Values estimated by a neural network for real and hypothetical materials (not first-principles results).

ML-r²SCAN run on ScPt3Zn2 (space group P4/mmm, #123) finished: shear modulus = 68 GPa
ML-r2SCAN+rVV10 run on CdNiSnSb2Se (space group I4mm, #107) finished: shear modulus = 23.9 GPa